Surrogate-model predictions

bixbyite In2O3, first-neighbour pair formed by a single Te atom replacing O and substitutional Al on the In site
functional: surrogate HSE06
neutral binding energy: 0.62 eV

w-AlN, vacancy of N next to a vacancy of N
functional: surrogate HSE06
binding energy (attraction positive) for v_N(+1) + v_N(+2) → v_N–v_N(+3): -0.72 eV

monoclinic ZrO2, Li on Zr's site next to a vacancy of O
functional: ML-predicted HSE06
neutral-state association energy: 6.57 eV

wurtzite GaN, As on Ga's site next to Sb on Ga's site
functional: ML-HSE06
binding energy (positive if they attract) (Fermi level at the conduction band's bottom): 0.57 eV

α-Al2O3, Ge on Al's site next to interstitial F
functional: ML-HSE06
reaction energy gain for Ge_Al(-1) + F_i(-1) → Ge_Al–F_i(-2): 0.08 eV

diamond cubic Si [Fd-3m], nearest-neighbour configuration of one Be atom in an interstitial position and a single Cr interstitial
functional: ML-HSE06
binding energy of the complex formed via Be_i(0) + Cr_i(+1) → Be_i–Cr_i(+1): 0.85 eV

monoclinic HfO2 [P21/c], Ta at a Hf site beside an I_O substitution
functional: ML-HSE06
binding energy of the complex formed via I_O(-1) + Ta_Hf(0) → I_O–Ta_Hf(-1): 1.02 eV

4H-SiC, complex of B on the Si site and a N_i interstitial
functional: ML-predicted HSE06
association energy for B_Si(0) + N_i(+1) → B_Si–N_i(+1): 2.83 eV

alpha-germanium, vanadium interstitial paired with Si on a lattice site
functional: ML-HSE06 hybrid DFT
binding energy E_b for Si_Ge× + vanadium_i× ⇌ (Si_Ge–vanadium_i)× (> 0 is attractive): 0.13 eV

litharge-type SnO, single Mn interstitial immediately neighbouring Na substituting for Sn
functional: ML-HSE06
binding energy for E_F pinned at mid-gap: 1.06 eV

bixbyite Sc2O3, interstitial K next to interstitial Mn
functional: ML-predicted HSE06
binding energy (positive if they attract) (Fermi level at mid-gap): -0.04 eV

InGaZnO4 [P2/m], Co interstitial beside Sn at an In site, an ordered alloy
functional: ML-HSE06
fixed-charge binding energy for Sn_In(+1) + Co_i(+1) → Sn_In–Co_i(+2): -0.44 eV

hexagonal La2O3, complex of substitutional Se on the O site and one Ge atom in place of a host La atom at nearest-neighbour separation
functional: ML-HSE06
energy released by the reaction Ge_La(-3) + Se_O(0) → Ge_La–Se_O(-3): 1.14 eV

wurtzite BeO [P63mc], C_Be substitution next to La replacing a Be atom
functional: ML-HSE06
stabilization energy of the pair in C_Be(+2) + La_Be(+1) → C_Be–La_Be(+3): -0.55 eV

β-Ga2O3, N substituting for O adjacent to a single K interstitial
functional: ML-predicted HSE06
pair binding energy for a Fermi level at mid-gap: 0.15 eV

cassiterite (SnO2), W replacing a Sn atom beside Ta replacing a Sn atom
functional: ML-predicted HSE06
complex binding energy for total charge +3: -0.53 eV

alpha-quartz GeO2, Mg_Ge-S_O pair
functional: ML-estimated HSE06
pair binding energy (Mg_Ge(0) + S_O(+2) → Mg_Ge–S_O(+2)): 4.54 eV

zinc-blende SiGe [F-43m], complex of substitutional carbon on the silicon sublattice and oxygen on the germanium site, an ordered alloy
functional: estimated HSE06
binding energy (positive if they attract) (C_Si(0) + O_Ge(0) → C_Si–O_Ge(0)): 0.86 eV

HfZrO4 [Pc], extra, interstitial chromium atom next to an extra, interstitial nitrogen atom, an ordered alloy
functional: ML-predicted HSE06
energy released by the reaction Cr_i(+1) + N_i(-1) → Cr_i–N_i(0): 0.88 eV

wurtzite ZnO, Be at a site normally held by Zn next to the Ga-on-Zn substitution
functional: ML-predicted HSE06
pair binding energy for a Fermi level at mid-gap: -0.01 eV

zircon, ZrSiO4, Al on Zr's site next to interstitial Ni
functional: ML-predicted HSE06
binding energy of the 0 complex: 1.11 eV

2H-WSe2, one Cl atom in place of a host Se atom and one Fe atom in an interstitial position on neighbouring sites
functional: surrogate HSE06
binding energy (positive if they attract) (Cl_Se(+1) + Fe_i(+2) → Cl_Se–Fe_i(+3)): -0.79 eV

α-quartz SiO2, substitutional Cu on the Si sublattice next to Ga on the Si site
functional: ML-HSE06
complex binding energy with E_F at the valence band's top: 0.82 eV

anatase TiO2, complex of C substituting for O and interstitial Ni
functional: ML-HSE06
complex binding energy, C_O(+4) + Ni_i(+1) → C_O–Ni_i(+5): -0.07 eV

rock-salt MgO, vacancy of Mg next to interstitial Cr
functional: surrogate HSE06
binding energy, neutral complex from neutral partners: 9.65 eV